formula	functional	result
monoclinic Ga2O3(100) on a hexagonal TlInS2(0001) substrate	ML-r2SCAN+rVV10 with HSE06 band edges	Ev(Ga2O3) - Ev(TlInS2) -3.48 eV
monolayer WSi2N4 on AuIn2(111)	ML-r2SCAN+rVV10	unrelaxed work of separation W_sep 0.30 J/m2